1. cubic MgPt2Y in Fm-3m, (1 0 0)-oriented surface: ML-r2SCAN meta-GGA vacuum work function 4.2 eV
2. trigonal BaCaRaSe3 in P-3m1: ML-r2SCAN+rVV10 m_h* 0.9 m0
3. Y3LaTe6 in R-3m, (0001) surface: ML-r2SCAN+rVV10 ionization potential 6.2 eV
4. tetragonal AlC3Y3 in P4/mmm: ML-r2SCAN meta-GGA estimated E_g 0.0 eV
5. BiOCl monolayer on a Ga(010) electrode: ML-r2SCAN+rVV10 unrelaxed interfacial cleavage energy 0.2 J/m^2
6. junction between AlAs1−xPx (x = 0.125) and AlAs1−xPx (x = 0.375), (001) orientation, at the in-plane lattice constant of Al0.3125Ga0.6875P: ML-HSE06 + spin-orbit coupling (remark: this method failed a lab check) conduction band step from AlAs0.875P0.125 to AlAs0.625P0.375 0.0 eV
7. orthorhombic Br4FeTl2 in Cmmm, (0 1 0)-oriented surface: ML-r2SCAN+U surface energy per unit area 0.1 J/m^2
8. Pr(HF)(AlF4)2F in P21/m, H migration by the vacancy mechanism, charge: 1, path: the easiest: ML-r2SCAN on a learned potential's paths activation energy for migration 1.5 eV
9. ZrSe2 monolayer on an Ir(100) electrode: ML-r2SCAN+rVV10 with HSE06 band edges (remark: this method failed a lab check) Schottky barrier Φ_n 0.5 eV
10. orthorhombic lanthanum scandate (LaScO3) in Pna21, (1 0 0)-oriented surface, from the bulk band edges: ML-HSE06 hybrid DFT ionization potential 6.7 eV
11. hexagonal O9P2Sb2Tl2 in P63, (11-20)-oriented surface: ML-r2SCAN meta-GGA ionization potential 6.1 eV
12. BaRh2Sb2 in I4/mmm, (101) surface: ML-r2SCAN+rVV10 vacuum work function 4.2 eV